{"formula": "InAs₀.₆₈₇₅P₀.₃₁₂₅/InAs₀.₃₇₅P₀.₆₂₅ (substrate: InP(001))", "xc": "ML-HSE06 + SOC", "remark": "this method failed a lab check", "valence band offset Ev(first layer) − Ev(second layer) [eV]": 0.18}
{"formula": "ZnSe₀.₃₁₂₅Te₀.₆₈₇₅/Cd₀.₆₂₅Mg₀.₃₇₅S (substrate: GaAs(001))", "xc": "ML-HSE06 + SOC", "remark": "this method failed a lab check", "valence band offset Ev(first layer) − Ev(second layer) [eV]": 1.81}
{"formula": "Si/Al₀.₆₈₇₅Ga₀.₃₁₂₅As₀.₆₂₅Sb₀.₃₇₅ (substrate: Si₀.₇₅Ge₀.₂₅(001))", "xc": "ML-HSE06 + SOC", "remark": "this method failed a lab check", "valence band offset Ev(first layer) − Ev(second layer) [eV]": -0.63}
{"formula": "Ge/In₀.₃₁₂₅Ga₀.₆₈₇₅P (substrate: GaAs(001))", "xc": "ML-HSE06 + SOC", "remark": "this method failed a lab check", "valence band offset Ev(first layer) − Ev(second layer) [eV]": 0.94}
{"formula": "Si₀.₀₆₂₅Ge₀.₉₃₇₅/Ge (substrate: GaAs(110))", "xc": "ML-HSE06 + SOC", "remark": "this method failed a lab check", "valence band offset Ev(first layer) − Ev(second layer) [eV]": -0.05}
{"formula": "In0.125Al0.5625Ga0.3125Sb/GaSb on GaSb(110)", "xc": "ML-HSE06 + SOC", "remark": "this method failed a lab check", "valence band offset Ev(first layer) − Ev(second layer) [eV]": -0.18}
{"formula": "Zn₀.₃₇₅Cd₀.₆₂₅Se/MgS₀.₆₂₅Te₀.₃₇₅ (substrate: InP(001))", "xc": "ML-HSE06 + SOC", "remark": "this method failed a lab check", "valence band offset Ev(first layer) − Ev(second layer) [eV]": -0.05}
{"formula": "Hg₀.₁₂₅Cd₀.₆₈₇₅Mg₀.₁₈₇₅Te/Hg₀.₃₇₅Cd₀.₆₂₅S₀.₂₅Te₀.₇₅ (substrate: CdTe(001))", "xc": "ML-HSE06 + SOC", "remark": "this method failed a lab check", "valence band offset Ev(first layer) − Ev(second layer) [eV]": -0.17}